A fitted model's guesses for known or invented materials (not simulated directly).

Task: estimate the ML-r2SCAN with HSE06 band edges result for the germanium(001)–ZrNi interface (remark: this method failed a lab check).
Answer: electron barrier height 0.41 eV

Q: What does ML-r2SCAN with HSE06 band edges give for the silicon(111)–tantalum trialuminide interface (remark: this method failed a lab check)?
A: The electron barrier height is 0.52 eV.

Q: What does ML-r2SCAN with HSE06 band edges give for the H-terminated diamond(001)–Hf2Pd interface (remark: this method failed a lab check)?
A: The electron barrier height is 4.72 eV.

Task: estimate the ML-r2SCAN with HSE06 band edges result for the zinc oxide (000-1)–ZrGa interface (remark: this method failed a lab check).
Answer: electron barrier height 0.03 eV